Estimates for ideal, clean interfaces

Task: estimate the estimated r²SCAN+rVV10 result for PtSi (100) on NiAl (111).
Answer: W_sep 3.9 J m-2

Q: What does estimated r²SCAN+rVV10 give for Pm-3m NdZn(100) on P21/c La2SiO5(100) (remark: this method failed a lab check: work of separation)?
A: The W_sep is 1.33 J m-2.

Q: What does estimated r²SCAN+rVV10 give for PmPo (100) on ThSe (100)?
A: The W_sep is 0.92 J m-2.

Q: What does estimated r²SCAN+rVV10 give for Ni2B (101) on NiSb (10-10)?
A: The W_sep is 2.55 J m-2.

Q: What does estimated r²SCAN+rVV10 give for P-3m1 Cs2PtC2(10-10) on P2/c NiWO4(120)?
A: The W_sep is 0.87 J m-2.

Task: estimate the estimated r²SCAN+rVV10 result for Fe3Al2Si4 (021) on NdCd (110).
Answer: W_sep 2.64 J m-2

Task: estimate the estimated r²SCAN+rVV10 result for I4/mmm HfH2(101) on Im-3m Mo(111).
Answer: W_sep 3 J m-2

Task: estimate the estimated r²SCAN+rVV10 result for NbPd3 (001) on Cu2CdSnTe4 (001) (remark: this method failed a lab check: work of separation).
Answer: W_sep 2.4 J m-2

Task: estimate the estimated r²SCAN+rVV10 result for LaZn (100) on GaAs (100) (remark: this method failed a lab check: work of separation).
Answer: W_sep 2.35 J m-2

Task: estimate the estimated r²SCAN+rVV10 result for Rh (111) on top of NiGe (210) (remark: this method has passed no lab check, and failed one on pairs that react).
Answer: W_sep 3.54 J m-2

Q: What does estimated r²SCAN+rVV10 give for NiAl (110) on BaBr2 (001) (remark: this method failed a lab check: work of separation)?
A: The W_sep is 0.39 J m-2.

Q: What does estimated r²SCAN+rVV10 give for Au(111) on Li2CO3(001) (zabuyelite structure) (remark: this method failed a lab check: a work of adhesion's change between two substrates)?
A: The W_sep is 0.44 J m-2.

Task: estimate the estimated r²SCAN+rVV10 result for Fd-3m Lu2Ti2O7(100) on P4/mmm K2PtCl4(001).
Answer: W_sep 0.77 J m-2

Q: What does estimated r²SCAN+rVV10 give for Pm-3m NbIr3(110) on Fm-3m Ir(100)?
A: The W_sep is 6 J m-2.

Task: estimate the estimated r²SCAN+rVV10 result for Sc3InN (100) on TiTc (110).
Answer: W_sep 3.42 J m-2

Q: What does estimated r²SCAN+rVV10 give for SrSe (100) on cubic CdSe (110)?
A: The W_sep is 0.36 J m-2.

Q: What does estimated r²SCAN+rVV10 give for ZrB2 (10-11) on TlSbTe2 (0001) (remark: this method failed a lab check: work of separation)?
A: The W_sep is 0.68 J m-2.

Task: estimate the estimated r²SCAN+rVV10 result for PaAs (100) on KLaTe2 (10-11) (remark: this method failed a lab check: work of separation).
Answer: W_sep 0.42 J m-2

Q: What does estimated r²SCAN+rVV10 give for P4/nmm Bi2OS2(001) on P4/nmm LaCuOSe(102)?
A: The W_sep is 0.73 J m-2.

Q: What does estimated r²SCAN+rVV10 give for Cu (111) on CdCl2 (0001) (remark: this method failed a lab check: work of separation)?
A: The W_sep is 0.32 J m-2.

Q: What does estimated r²SCAN+rVV10 give for Re (0001) on top of TiAl-terminated Ti3AlN (001) (remark: this method has passed no lab check, and failed one on pairs that react)?
A: The W_sep is 4.23 J m-2.

Task: estimate the estimated r²SCAN+rVV10 result for SrTl (100) on Ti2O (01-11).
Answer: W_sep 1.9 J m-2

Q: What does estimated r²SCAN+rVV10 give for PtSn (10-11) on Pt2Ge (10-10)?
A: The W_sep is 2.74 J m-2.

Q: What does estimated r²SCAN+rVV10 give for RuO2 (100) on MnGa (001)?
A: The W_sep is 4.14 J m-2.

Task: estimate the estimated r²SCAN+rVV10 result for YZn (110) on AlAs (110) (remark: this method failed a lab check: work of separation).
Answer: W_sep 1.81 J m-2

Q: What does estimated r²SCAN+rVV10 give for SrCaSi (001) on K2PdCl4 (100)?
A: The W_sep is 1.06 J m-2.

Q: What does estimated r²SCAN+rVV10 give for Hf5Al3N (10-10) on TbMg (100)?
A: The W_sep is 2.55 J m-2.

Task: estimate the estimated r²SCAN+rVV10 result for TaC (100) on CaHCl (001) (remark: this method failed a lab check: work of separation).
Answer: W_sep 0.41 J m-2

Q: What does estimated r²SCAN+rVV10 give for Ir (001) on top of TiSi (110) (remark: this method has passed no lab check, and failed one on pairs that react)?
A: The W_sep is 4.81 J m-2.

Task: estimate the estimated r²SCAN+rVV10 result for Al (110) on IrO2 (110).
Answer: W_sep 3.64 J m-2

Task: estimate the estimated r²SCAN+rVV10 result for trigonal La2O3 (0001) on AgAlSe2 (110).
Answer: W_sep 0.81 J m-2

Task: estimate the estimated r²SCAN+rVV10 result for Cu (110) on Zn2SnO4 (010) [spinel (110)] (remark: this method failed a lab check: work of separation).
Answer: W_sep 2.22 J m-2